Estimates for ideal, clean interfaces

| Compound | Method | Remark | Ideal work of separation [J/m2] |
|---|---|---|---|
| Os(0001) on Ta-ended TaB2(0001) (aluminium diboride structure) | surrogate r2SCAN+rVV10 | this method has passed no lab check, and failed one on pairs that react | 6.15 |
| P-62m Pt2Ge(10-10) on Pm-3n Cr3Si(100) | surrogate r2SCAN+rVV10 | - | 4.27 |
| P42/mnm IrO2(110) on P4/mmm MnPt(001) | surrogate r2SCAN+rVV10 | - | 3.84 |
| P63/mmc V2AlC(0001) on Pm-3m NbO(100) | surrogate r2SCAN+rVV10 | - | 4.36 |
| Al(111) on Mo-ended Mo3Si(001) (A15 structure) | surrogate r2SCAN+rVV10 | this method has passed no lab check, and failed one on pairs that react | 3.39 |
| I41md NbP(001) on Pm-3m K3AuO(110) | surrogate r2SCAN+rVV10 | this method failed a lab check: work of separation | 1.56 |
| Pnma TiSi(110) on I41md TaAs(103) | surrogate r2SCAN+rVV10 | - | 2.33 |
| molybdenum(110)/Sn-terminated calcium stannate (010) (orthorhombic perovskite type) | surrogate r2SCAN+rVV10 | this method failed a lab check: a work of adhesion's change between two substrates | 3.09 |
| film of monoclinic niobium ditelluride (10-1) on cubic K3OI(100) | surrogate r2SCAN+rVV10 | this method failed a lab check: work of separation | 0.71 |
| film of cubic sodium(110) on cubic scandium monoselenide (100) | surrogate r2SCAN+rVV10 | - | 0.48 |
| film of hexagonal Zr2InN(10-10) on orthorhombic nickel monosilicide (001) | surrogate r2SCAN+rVV10 | - | 2.71 |
| film of tetragonal Nb5Ge3(211) on tetragonal Ba2ZrS4(001) | surrogate r2SCAN+rVV10 | this method failed a lab check: work of separation | 1.05 |
| film of monoclinic Pd5B2(100) on orthorhombic dicalcium aluminate (010) | surrogate r2SCAN+rVV10 | this method failed a lab check: work of separation | 1.36 |
| film of hexagonal AuSn(10-10) on tetragonal thorium tetrachloride (101) | surrogate r2SCAN+rVV10 | this method failed a lab check: work of separation | 0.29 |
| Pm-3m ZrIr3(111) on Pm-3m ZrRu(111) | surrogate r2SCAN+rVV10 | - | 4.47 |
| film of cubic SrTl(111) on hexagonal ThIr5(11-21) | surrogate r2SCAN+rVV10 | - | 2.59 |
| film of tetragonal Nb4N5(100) on tetragonal lanthanum oxytelluride (101) | surrogate r2SCAN+rVV10 | this method failed a lab check: work of separation | 1.53 |
| I-4 Ni3P(110) on Pnma BaH2(001) | surrogate r2SCAN+rVV10 | this method failed a lab check: work of separation | 1.17 |
| titanium nitride (001)/osmium dioxide (101) (rutile type) | surrogate r2SCAN+rVV10 | this method has passed no lab check, and failed one on pairs that react | 2.57 |
| film of tetragonal copper gallium sulfide (110) on cubic calcium fluoride (111) | surrogate r2SCAN+rVV10 | - | 0.35 |
| film of cubic LaZn(111) on rhombohedral scandium borate (10-11) | surrogate r2SCAN+rVV10 | this method failed a lab check: work of separation | 1.1 |
| I4/mcm Mo5Si3(110) on Fm-3m K2Se(111) | surrogate r2SCAN+rVV10 | this method failed a lab check: work of separation | 0.5 |
| film of trigonal silver subfluoride (01-11) on orthorhombic YCuS2(100) | surrogate r2SCAN+rVV10 | this method failed a lab check: work of separation | 1.76 |
| film of cubic NdZn(100) on cubic carbon(100) | surrogate r2SCAN+rVV10 | this method failed a lab check: work of separation | 4.32 |
| film of monoclinic tantalum diantimonide (001) on rhombohedral KLaO2(10-14) | surrogate r2SCAN+rVV10 | this method failed a lab check: work of separation | 1.1 |
| film of orthorhombic tantalum monoboride (010) on cubic zirconium dodecaboride (111) | surrogate r2SCAN+rVV10 | - | 6.13 |
| Cmcm HfSi2(001) on F-43m GaSb(110) | surrogate r2SCAN+rVV10 | this method failed a lab check: work of separation | 1.13 |
| P21/c MoO2(10-1) on Cmc21 BaZnF4(110) | surrogate r2SCAN+rVV10 | this method failed a lab check: work of separation | 0.79 |
| Pm-3m ScPt3(100) on P43212 Cu2S(101) | surrogate r2SCAN+rVV10 | this method failed a lab check: work of separation | 2.29 |
| film of cubic Ti3InN(100) on silicon carbide (110) [F-43m] | surrogate r2SCAN+rVV10 | this method failed a lab check: work of separation | 3.89 |
| Imma MgB7(010) on Fddd SrN6(011) | surrogate r2SCAN+rVV10 | - | 1.89 |
| I4/mcm W5Si3(101) on C2/m Nb6C5(11-1) | surrogate r2SCAN+rVV10 | - | 4.96 |